formula & space group & method & long-wavelength Δn \\
\hline
LiPrSiO$_{4}$ & I$\bar{4}$, No. 82 & ML-r2SCAN shifted to the HSE06 gap & 0.021 \\
Ac2N2Cl & C2/c & ML-r2SCAN shifted to the HSE06 gap & 0.25 \\
Si$_{12}$H$_{32}$Ag$_{2}$Cl$_{8}$N$_{2}$O$_{6}$ & P$\bar{1}$, No. 2 & ML-r2SCAN+rVV10 shifted to the HSE06 gap & 0.03 \\
Li$_{2}$SnSe$_{3}$ & Cc, No. 9 & ML-r2SCAN shifted to the HSE06 gap & 0.04 \\
Na3TaTeO3 & Cm & ML-r2SCAN+rVV10 shifted to the HSE06 gap & 0.19 \\
MgZn$_{2}$P$_{2}$ & P$\bar{3}$m1, No. 164 & ML-r2SCAN shifted to the HSE06 gap & 0.03 \\
ErPS & Pnma, No. 62 & ML-r2SCAN shifted to the HSE06 gap & 0.3 \\
SrTi4N6 & Cmcm & ML-r2SCAN shifted to the HSE06 gap & 0.3 \\
Gd4Ti3O12 & P-1 & ML-r2SCAN shifted to the HSE06 gap & 0.08 \\
Zn$_{11}$As$_{3}$Se$_{6}$S$_{11}$ & P1, No. 1 & ML-r2SCAN+rVV10 shifted to the HSE06 gap & 0.15 \\
TlMoHBr6 & C2 & ML-r2SCAN+U+rVV10 shifted to the HSE06 gap & 0.3 \\
K8Rb2SnGeBi4 & P-1 & ML-r2SCAN+rVV10 shifted to the HSE06 gap & 0.5 \\